We used a machine-learned model to estimate what the named method would give for every value below; these are not calculations or measurements. Some random noise has been added.

We consider the nearest-neighbour pair of Pt occupying one Ge site and a single vanadium interstitial in SiGe, for which the surrogate HSE06 pairing energy (isolated neutral defects minus neutral pair, positive if bound) is 1.7 eV.
Note that the surrogate HSE06 neutral binding energy (referenced to the two isolated neutral defects, positive if pairing is favoured) for the first-neighbour pair formed by one Fe atom in place of a host Si atom and an extra Co atom between lattice sites in silicon is 1.98 eV.
For the dopant-decorated vacancy TeSe2V in germanium (remark: all defects neutral), we find the surrogate HSE06 total binding energy to be 6.67 eV.
Modelling a cluster of three Be and one Bi substituted next to a vacancy in silicon with surrogate HSE06, one finds that the total complex binding energy (summed formation energies of the neutral constituents minus that of the neutral cluster) is 7.1 eV.
Within the surrogate HSE06 approximation, the interstitial binding energy (relative to the existing neutral cluster and a distant neutral interstitial, positive if bound) for the Ag interstitial bound to a dopant-vacancy complex of composition Te2V in germanium takes the value about 2.5 eV.
For the complex formed when the Li_i defect joins a monovacancy with three Ge substituted in its first shell in Si (remark: all defects neutral), the interstitial-to-cluster binding energy expected from surrogate HSE06 is about 1.4 eV.
Next is an interstitial Ti atom trapped by a complex of one vacancy and one Al on adjoining lattice sites in Si (Fd-3m) (remark: all defects neutral), where surrogate HSE06 puts the binding energy of the added interstitial at about 1.84 eV.
Based on surrogate HSE06, the total binding energy (energy released on assembling the neutral cluster from isolated neutral defects) for the InCV cluster in silicon is estimated at 2.56 eV.
If surrogate HSE06 is used for one Na atom in an interstitial position paired with the S-on-Si substitution at nearest-neighbour distance in SiGe, the resulting neutral binding energy (referenced to the two isolated neutral defects, positive if pairing is favoured) is 0.9 eV.
